Machine-learning estimates for known or invented materials

We ran ML-r2SCAN+rVV10 on melt-quenched amorphous AlHfTiO$_x$ (Al:Hf:Ti = 55:31:14) (remark: a learned potential made the glass) and found that its formation energy E$_f$ is -3.41 eV per atom.
When Mo$_4$MnTe$_5$ (R3m, no. 160) is calculated with ML-r2SCAN+rVV10, the estimated band gap E$_g$ is 0.00 eV.
We ran ML-r2SCAN with HSE06 band edges on $\mathrm{Si_{i}}$ in Bi$_4$ZnSi$_3$O$_{13}$ (P6$_3$, no. 173) (remark: further charges may be stable) and found that its charge-state transition level (0/1+) referenced to the VBM is 3.53 eV.
When SrZrO3/CaHfO3 on LaScO3(001) is calculated with an ML model of a dielectric-dependent hybrid + spin-orbit coupling (remark: this method failed a lab check), the hole barrier from SrZrO$_3$ into CaHfO$_3$ is -0.11 eV.
We ran ML-HSE06 on Li on Cd's site in Cd2ZnTe3 (Cc) (remark: further charges may be stable) and found that its charge-state transition level (1−/0) referenced to the VBM is 0.03 eV.
When Ni$_2$In$_3$ (10-10) on orthorhombic SrZnF$_4$ (010) is calculated with ML-r2SCAN+rVV10 with HSE06 band edges (remark: this method failed a lab check), the Schottky barrier height for electrons is 1.36 eV.
When PoTeSe (Cmc2$_1$, no. 36) is calculated with ML-r²SCAN, the hole effective mass is 0.33 m_0.
When Ca$_3$Pd$_4$Sn$_4$ (Immm, no. 71) is calculated with ML-r²SCAN, the ΔE$_f$ is -0.73 eV per atom.